Estimates, from a fitted model

Each compound, then its ML-estimated thermal conductivity [W/(m K)]
Si0.3Sb0.7 (#227), 8.3
SrGeSe3 (#148), 0.91
BaTm4MoO10, 1.40
AlSiTe3, 1.24
CsSn2I5, 0.368